A fitted model's guesses for materials that may not exist (not first-principles results).

tetragonal barium gallium aluminum selenide (BaGaAlSe4) [#82] was studied in ML-r²SCAN, where its conduction-band effective mass equals 0.57 m₀.
monoclinic C6H9NO5S [#4] was studied in ML-r²SCAN+rVV10, where its conduction-band effective mass equals 5.5 m₀.
cubic SnCu16GeSe12 [#199] was studied in ML-r²SCAN, where its conduction-band effective mass equals 0.209 m₀.
Within ML-HSE06 with spin-orbit coupling where it matters, over all directions, hexagonal SrB2S4 [#187] is found to have a conduction-band effective mass of 0.89 m₀.
CsMoTcO7 [Pma2] was studied in ML-r²SCAN+U, where its conduction-band effective mass equals 7.8 m₀.
cubic KBC3ClF9 [#198] was studied in ML-r²SCAN, where its conduction-band effective mass equals 8.2 m₀.
triclinic Cu4Sr8Rb3As9O36 [#2] was studied in ML-r²SCAN, where its conduction-band effective mass equals 24.1 m₀.
triclinic C15H11NO3S [#2] was studied in ML-r²SCAN+rVV10, where its conduction-band effective mass equals 7.6 m₀.
Within ML-r²SCAN+rVV10, C17H17BrO3 [P-1] is found to have a conduction-band effective mass of 8.1 m₀.
Within ML-r²SCAN+rVV10, without spin-orbit coupling, over all directions, Al4SnC4 [P4/mmm] is found to have a conduction-band effective mass of 0.31 m₀.
Within ML-r²SCAN, YSnO2N [P63cm] is found to have a conduction-band effective mass of 0.33 m₀.
rhombohedral sodium dysprosium sulfide (NaDyS2) [#166] was studied in ML-r²SCAN+rVV10, where its conduction-band effective mass equals 0.53 m₀.